Rough figures, taken from calculations and perturbed at random

crystal, symmetry, system, theory, remark, result
h-boron nitride, -, boron–boron complex (B_N–B_N), approximate HSE06, B_N(+1) may not be converged, "pairing energy ((B_N–B_N)[+1] formed from B_N[0] + B_N[+1], > 0 is attractive) 3.65 eV"
monoclinic hafnium dioxide, -, tungsten–sulfur complex (W_Hf–S_O), approximate HSE06, S_O–W_Hf(+8) may not be converged; the host may rearrange around S_O–W_Hf(+8); the host may rearrange around S_O(+6); S_O(+6) may not be converged; a level of S_O–W_Hf may be missing, "pairing energy ((S_O–W_Hf)[+8] formed from S_O[+6] + W_Hf[+2], > 0 is attractive) -2.15 eV"
alpha-Al2O3, R-3c, C on O's site next to Hf on Al's site, approximate HSE06, C_O–Hf_Al(-3) has rearranged away from the named sites; the host may rearrange around C_O–Hf_Al(-3), charge-state transition level (-1/-3) referenced to the VBM 7.8 eV
4H-silicon carbide, -, oxygen–nitrogen complex (O_C–N_C), approximate HSE06, -, "pairing energy ((N_C–O_C)[+2] formed from N_C[+1] + O_C[+1], > 0 is attractive) -0.52 eV"
hexagonal lanthanum(III) oxide, P-3m1, "diffusion of lanthanum-site iron via lanthanum vacancies, 3- charge state, unpaired electrons: 5", approximate r2SCAN, -, ΔEm for migration in the (0 0 1) plane 1.6 eV
Si2N2O, Cmc21, Al on Si's site next to P on Si's site, approximate HSE06, -, "pairing energy ((Al_Si–P_Si)[0] formed from Al_Si[-1] + P_Si[+1], > 0 is attractive) 1.27 eV"
zinc-blende GaP, F-43m, Ga vacancy, approximate HSE06, v_Ga can rearrange into a lower defect, charge-state transition level (-2/-3) referenced to the VBM 1.1 eV
CuAu-I ordered In₀.₅Ga₀.₅As, P-4m2, "silicon–silicon complex (Si_In–Si_In), compositionally ordered alloy", approximate HSE06, -, "pairing energy (neutral pair from neutral constituents, > 0 is attractive) -0.36 eV"